Surrogate-model predictions

Q: What does ML-estimated r2SCAN+rVV10 give for a Zr₃AlN(001) (Cmcm)/ZnSe(100) (F4̄3m) stack (remark: this method failed a lab check: work of separation)?
A: The work of separation is 1.98 J/m^2.